Learned estimates of DFT results for known or invented materials

Within ML-DFT (r2SCAN), Mg8Hf3TaCO7N4 [P3m1] is found to have an estimated band gap of 0.00 eV.
Within ML-r²SCAN+rVV10 with HSE06 band edges, a Zr$_3$O (0001) (R-3c)/KRhO$_2$ (011) (Pmmm) Schottky contact (remark: this method failed a lab check) is found to have an electron barrier of 1.09 eV.
amorphous Ba2Y2O5 on monolayer MoS2 was studied in ML-r²SCAN with hybrid band edges (remark: a learned potential made the glass; this method failed a lab check), where its electron barrier equals 3.27 eV.
Within ML-DFT (r2SCAN), Rh3SB2 [P4/mmm] is found to have a shear modulus of 57 GPa.
(Si$_{0.72}$Ti$_{0.28}$)O$_2$ glass was studied in an ML model of a learned potential, where its density equals 2.49 g/cm³.
Within ML-DFT (r2SCAN), a neutral vacant beryllium site ($\mathrm{Va_{Be}}$) in zinc-blende BeO (in the beryllium-rich limit) is found to have a formation energy of 9.84 eV.
3C-SiC (110) covered by tantalum diboride was studied in ML-r²SCAN with HSE06 band edges (remark: this method failed a lab check), where its electron barrier equals 0.64 eV.
Bi on O's site in BiScO3 [P21/m] (in the growth that favours it most) was studied in ML-r²SCAN+rVV10 with HSE06 band edges (remark: further charges may be stable), where its formation energy with Fermi level in mid gap equals 3.15 eV.
monoclinic Au$_2$Cs$_3$Br$_{11}$ [#14] was studied in ML-r²SCAN+rVV10, where its shear modulus equals 5.8 GPa.
tetragonal AgK$_5$O$_2$Te [#123] was studied in ML-hybrid DFT (HSE06), where its estimated band gap equals 2.62 eV.
Within ML-hybrid DFT (HSE06), a (001) slab of monoclinic Mo$_3$Bi$_2$O$_{12}$ [#14] (from the bulk band edges) is found to have an ionization potential of 8.24 eV.
trigonal Zn$_7$La$_7$Sr$_7$Ge$_{20}$ [#143] was studied in ML-DFT (r2SCAN), where its estimated band gap equals 0.00 eV.
gallium arsenide/In$_{0.1875}$Al$_{0.375}$Ga$_{0.4375}$P on a (001) GaAs substrate was studied in ML-HSE06 with spin–orbit coupling (remark: this method failed a lab check), where its hole barrier from the first layer into the second equals 0.59 eV.
amorphous Hf82Zr13Al5 oxynitride with 33% N was studied in ML-r²SCAN+rVV10 (remark: a learned potential made the glass), where its density equals 9.13 g/cm³.
orthorhombic Bi$_2$AgZn$_6$Sc$_6$Th$_{10}$ [#21] was studied in ML-DFT (r2SCAN), where its plasma frequency equals 2.15 eV.
Within ML-r²SCAN+rVV10 with HSE06 band edges, Pm-3m ScF3(110) on Cc Cu2SiS3(010) is found to have a valence offset (film less substrate) of -5.69 eV.